Crystal & Space group & Case & Theory & Remark & Result \\
\hline
orthorhombic Te$_2$SeO$_7$ & Pmn2$_1$ & Se antisite on the O site (Se$_{\mathrm{O}}$) & ML-DFT-HSE06 & further charges may be stable & transition level above valence band (+1/0) 1.50 eV \\
TaVGaIrO8 & P1 & - & ML-r2SCAN+U & - & estimated band gap 0.62 eV \\
In$_{0.5}$Ga$_{0.5}$As$_{0.1875}$P$_{0.8125}$–GaAs$_{0.375}$P$_{0.625}$ heterointerface on a (001) GaAs substrate & - & - & ML-HSE06+SOC & this method failed a lab check & electron barrier from the first layer into the second 0.15 eV \\
monoclinic CaLaTaO$_5$ & C2/c & Ti at the Ta position (Ti$_{\mathrm{Ta}}$) & ML-r2SCAN with HSE06 band edges & further charges may be stable & transition level above valence band (+1/0) 1.01 eV \\